Estimated by a model fitted to DFT

According to ML-HSE06, a P–vacancy defect pair (P_{O}–V_{O}) in cubic In2O3 (remark: shallow levels aren't counted) has a (+3/+1) thermodynamic transition level above the valence band edge of 1.39 eV.
According to ML-predicted HSE06, a Cu–Nb defect pair (Cu_{Hf}–Nb_{Hf}) in m-HfO2 (remark: shallow levels aren't counted) has an acceptor ionization energy (0/-1) of 1.71 eV.
According to ML-HSE06, C on Sn's site next to Cd on Sn's site in rutile SnO2 (P42/mnm) (remark: shallow levels aren't counted) has a (-1/-2) thermodynamic transition level above the valence band edge of 1.65 eV.
At the surrogate HSE06 level, an As–K defect pair (As_{Ge}–K_{Ge}) in α-quartz GeO2 (remark: shallow levels aren't counted) shows a (+3/+2) thermodynamic transition level above the valence band edge of 0.23 eV.
At the ML-predicted HSE06 level, a Sr–Ta defect pair (Sr_{Ti}–Ta_{Ti}) in rutile (TiO2) (remark: shallow levels aren't counted) shows a (+1/-1) thermodynamic transition level above the valence band edge of 0.66 eV.
According to estimated HSE06, Ga on Zr's site next to a vacancy of Si in ZrSiO4 (I41/amd) (remark: shallow levels aren't counted) has a (+1/0) thermodynamic transition level above the valence band edge of 0.53 eV.
According to ML-estimated HSE06, a Sc–Sn defect pair (Sc_{Zn}–Sn_{Zn}) in wurtzite ZnO (P63mc) (remark: shallow levels aren't counted) has a (+2/+1) thermodynamic transition level above the valence band edge of 2.03 eV.
According to ML-predicted HSE06, a Sn–W defect pair (Sn_{Zn}–W_{Zn}) in sphalerite (ZnS) (remark: shallow levels aren't counted) has a (-1/-2) thermodynamic transition level above the valence band edge of 3.26 eV.
At the ML-estimated HSE06 level, S on Ge's site next to interstitial Na in diamond-cubic Ge (Fd-3m) (remark: shallow levels aren't counted) shows a (+1/-1) thermodynamic transition level above the valence band edge of 0.72 eV.
At the surrogate HSE06 level, B on Al's site next to Si on N's site in wurtzite AlN (P63mc) (remark: shallow levels aren't counted) shows an acceptor ionization energy (0/-1) of 2.75 eV.
At the ML-HSE06 level, B on C's site next to Br on C's site in 4H-SiC (P63mc) (remark: shallow levels aren't counted) shows an acceptor ionization energy (0/-1) of 3.03 eV.
According to surrogate HSE06, an In–P defect pair (In_{Zr}–P_{O}) in monoclinic ZrO2 (P21/c) (remark: shallow levels aren't counted) has a (+4/+2) thermodynamic transition level above the valence band edge of 2.39 eV.